Within ML-DFT (r2SCAN), the (100) surface of YSe [Pm-3m] is found to have a surface energy of 0.56 J m⁻².

Within ML-r2SCAN+U, monoclinic NaFeAl₄O₈ [P2/m, No. 10] is found to have a predicted bandgap of 2.57 eV.

tetragonal SrPd₃P [P4mm, No. 99] was studied in ML-DFT (r2SCAN), where its predicted bandgap equals 0.00 eV.

Within ML-hybrid DFT (HSE06), PdCrSe3 [P4mm] is found to have a predicted bandgap of 0.00 eV.

Tc₃W deposited on a-ZrO₂ was studied in ML-DFT (r2SCAN) (remark: a learned potential made the glass; this method failed a lab check), where its EWF equals 4.18 eV.

Within ML-DFT (r2SCAN), tetragonal Zn₁₆Sn₂PtRh₃Au₂ [P4/mmm, No. 123] is found to have a plasma frequency ω_p of 5.14 eV.

hexagonal Pr₃WO₆(BO₃) [P6₃, No. 173] was studied in ML-DFT (r2SCAN), where its incompressibility equals 126 GPa.

Within ML-DFT (r2SCAN), rhombohedral Sc₅Pd₄Al [R3m, No. 160] is found to have a plasma frequency ω_p of 4.05 eV.

Within ML-DFT (r2SCAN), amorphous Si71Ta29 oxide (remark: a learned potential made the glass) is found to have a static dielectric constant of 6.31.

Within ML-r2SCAN with HSE06's shift, amorphous Mg44Al31Si25 oxide (remark: a learned potential made the glass; this method failed a lab check) is found to have a predicted E_Tauc of 5.42 eV.

Hydrogen in an interstitial position in wurtz-stannite Cu₂MgSiS₄ was studied in an ML model of the study of a defect (r2SCAN, against HSE06's band edges) (remark: further charges may be stable), where its defect formation energy E_f (E_F at midgap, most favorable chemical potentials) equals 1.91 eV.

amorphous Ti₅₂Zr₄₈ was studied in ML-DFT (r2SCAN) (remark: a learned potential made the glass), where its density ρ equals 5.65 g cm⁻³.

amorphous B₀.₄₆Si₀.₄₆Ca₀.₀₈O₁.₆₉ was studied in ML-r2SCAN+rVV10 (remark: a learned potential made the glass), where its E_form equals -2.81 eV atom⁻¹.

Within ML-r2SCAN+rVV10, the interface between Tl(0001) and BaF₂(110) (remark: this method failed a lab check) is found to have an interface separation energy of 0.30 J m⁻².

MgTa₂O₆(100) [P4₂/mnm] covered by V(100) [Im3̄m] was studied in ML-r2SCAN+rVV10 (remark: this method failed a lab check), where its work of separation per unit area equals 2.23 J m⁻².

Within ML-r2SCAN+rVV10, FeRh(110) [Pm3̄m] covered by Sb₂Se₃(100) [Pnma] (remark: this method failed a lab check) is found to have a work of separation per unit area of 1.79 J m⁻².

Within ML-r2SCAN+rVV10, monolayer PdSe2 on Pd(110) is found to have an unrelaxed work of separation W_sep of 1.90 J m⁻².

Within ML-DFT (r2SCAN), monoclinic Au₃Cd₂In [P2/c, No. 13] is found to have a plasma frequency ω_p of 7.50 eV.

tetragonal CaCu₂Ge₂Te₄ [I4̄m2, No. 119] was studied in ML-r2SCAN+rVV10, where its predicted bandgap equals 0.09 eV.

Within ML-r2SCAN+rVV10 with HSE06 band edges, the NaF(100) [Fm3̄m]/AlN(101̄0) [P6₃mc] heterojunction, fit 3 is found to have a valence band step from AlN to NaF of -4.55 eV.

Within ML-DFT (r2SCAN), interstitial C in SiGeC2 [P63mc] (remark: further charges may be stable) is found to have a transition level ε(0/-) measured from the VBM of 2.20 eV.

Within ML-r2SCAN+rVV10 with HSE06 band edges, P43212 SiO2(100) on Fm-3m Rb2SnCl6(111) is found to have a valence band step from Rb₂SnCl₆ to SiO₂ of -0.60 eV.

amorphous Zn₀.₅₉Al₀.₂₉P₀.₁₂O₁.₃₂₅ was studied in ML-r2SCAN+rVV10 (remark: a learned potential made the glass), where its E_form equals -2.28 eV atom⁻¹.

hexagonal Rb₃YSi₂O₇ [P6₃/mcm, No. 193] was studied in ML-DFT (r2SCAN), where its modulus of rigidity (G) equals 44.1 GPa.